Estimates, from a fitted model

pretty sure the ML-estimated band gap of Mg2Ge0.1Si0.9 [#225] is 0.60 eV